Q: What does ML-r²SCAN give for GaAs(100) contacted by TiAl2?
A: The interface energy is 0.9 J/m².

Q: What does ML-r²SCAN give for CdS(10-10) contacted by Ti?
A: The interface energy is -1.6 J/m².